Within ML-r²SCAN, a dilute Bi solute in Sb [P63/mmc] is found to have an enthalpy of dissolution of the solute from its elemental form of 0.25 eV. a crystalline Tc gate electrode on a-Al<sub>2</sub>O<sub>3</sub>, with 7 O/nm² at the interface was studied in ML-r²SCAN (remark: a learned potential made the glass; this method failed a lab check), where its effective work function equals 5.49 eV.